Learned estimates of DFT results for possibly hypothetical materials (not calculations)

TiGe2 deposited on 4H-SiC (0001); ML-r²SCAN; interfacial energy per unit area (γ_int) 1.65 J m⁻²
BaRhNb [P213]; ML-r²SCAN; modulus of rigidity (G) 16.1 GPa